Surrogate-model predictions

Calculations on Be on Hf's site next to a vacancy of Hf in HfO2 (space group Pca21) with ML-estimated HSE06 (remark: shallow levels aren't counted) yield a (-/0) acceptor level below the conduction band of 4.5 eV.